{"formula": "Ca2V2O7", "sg": "P21/c", "xc": "ML-r2SCAN+U", "maximum sphere-projected spin moment [Bohr magnetons]": 0.96}
{"formula": "CuMn3F8", "sg": "C2/m", "xc": "ML-r2SCAN+U+rVV10", "maximum sphere-projected spin moment [Bohr magnetons]": 4.26}
{"formula": "Cu2VO5", "sg": "C2/c", "xc": "ML-DFT-r2SCAN", "maximum sphere-projected spin moment [Bohr magnetons]": 0.61}
{"formula": "V3Fe2Ir", "sg": "Cmmm", "xc": "ML-DFT-r2SCAN", "maximum sphere-projected spin moment [Bohr magnetons]": 2.43}
{"formula": "Zr4Mn10Sn7Au", "sg": "R-3m", "xc": "ML-DFT-r2SCAN", "maximum sphere-projected spin moment [Bohr magnetons]": 3.74}
{"formula": "Ba2CoNi3Sn4", "sg": "P-4m2", "xc": "ML-DFT-r2SCAN", "maximum sphere-projected spin moment [Bohr magnetons]": 1.80}
{"formula": "ScAlIr2Br12", "sg": "R3", "xc": "ML-r2SCAN+U+rVV10", "maximum sphere-projected spin moment [Bohr magnetons]": 0.80}
{"formula": "MnLa6Ir", "sg": "P4/mmm", "xc": "ML-DFT-r2SCAN", "maximum sphere-projected spin moment [Bohr magnetons]": 4.06}